Surrogate-model predictions

[estimated r2SCAN+rVV10] Pm-3m AuZn(110) on Pm-3m PaIr3(100): W_sep = 3.6 J/m^2
[estimated r2SCAN+rVV10] RuAl(110)/Hf3Te2(001) interface: W_sep = 1.1 J/m^2
[estimated r2SCAN+rVV10] Ccce AuSn4(010) on Fm-3m Yb(111): W_sep = 2 J/m^2
[estimated r2SCAN+rVV10] TiSi2(111) (Fddd)/ScPdSb(110) interface (remark: this method failed a lab check: work of separation): W_sep = 1.9 J/m^2